ML estimates for possibly hypothetical materials (not calculations):

Q: What does ML-r2SCAN with HSE06 band edges give for an O-for-P substitution in tetragonal ZnP₂ (zinc diphosphide) (space group P4₃2₁2, No. 96) (growth conditions most conducive to defect formation) (remark: further charges may be stable)?
A: The formation energy with Fermi level in mid gap is 2.44 eV.

Task: estimate the ML-r2SCAN+U and HSE06 result for V(TeO4)F (space group C2/c).
Answer: static permittivity 20.7

Task: estimate the ML-r²SCAN result for monoclinic In-Sn compound In₄Sn₅ (space group C2/m, No. 12).
Answer: energy of formation 0.11 eV/atom

Task: estimate the ML-r2SCAN+rVV10 result for 1L-BiOCl contacted by VN(100).
Answer: unrelaxed work of separation 0.42 J/m²

Task: estimate the ML-r²SCAN result for the (10-10) surface plane of hexagonal La-Rh compound LaRh₅ (space group P6/mmm, No. 191).
Answer: surface energy 1.84 J/m2

Task: estimate the ML-r2SCAN+rVV10 result for Fd-3m YIr2(110) on P-3m1 SrZn2P2(0001) (remark: this method failed a lab check).
Answer: work of separation 2.55 J/m²

Q: What does ML-r²SCAN give for the (10-10) surface plane of hexagonal Sc-Sn compound Sc₅Sn₃ (space group P6₃/mcm, No. 193)?
A: The work function is 4.31 eV.

Q: What does ML-r2SCAN, quasi-harmonic to first order give for hexagonal Mn₂SeS (space group P-62m, No. 189)?
A: The mean linear thermal expansion at 300 K by r2SCAN is 14.7 10⁻⁶/K.

Q: What does ML-r²SCAN give for an isolated Mn solute atom in body-centered cubic vanadium?
A: The heat of solution from its element is -0.34 eV.

Task: estimate the ML-HSE result for HgPdCl6 (space group R-3).
Answer: predicted band gap 2.20 eV

Q: What does ML-r²SCAN give for monoclinic magnesium scandium niobium nitride Mg₂ScNbN₄ (space group P2/m, No. 10)?
A: The shear modulus is 151 GPa.

Q: What does ML-r2SCAN with HSE06's shift give for amorphous Ge18Se41S41 (remark: a learned potential made the glass; this method failed a lab check)?
A: The predicted Tauc gap is 1.98 eV.

Task: estimate the ML-r2SCAN+rVV10 result for Cmc2₁ Si₂N₂O(110) grown on Cmc2₁ BaZnF₄(010) (remark: this method failed a lab check).
Answer: work of separation 1.33 J/m²

Q: What does ML-r2SCAN+rVV10 give for AuCrSnTe5 (space group Amm2)?
A: The predicted band gap is 0.00 eV.

Task: estimate the ML-HSE06, on the structure from r2SCAN+U result for orthorhombic SrGa₂O₄ (strontium gallate) (space group Pmmn, No. 59).
Answer: electronic permittivity 3.45

Task: estimate the ML-r²SCAN result for the (010) surface plane of orthorhombic sodium erbium titanium oxide NaErTi₂O₆ (space group Pmn2₁, No. 31) (from the bulk band edges) (remark: 4f levels left out).
Answer: ionization energy 7.02 eV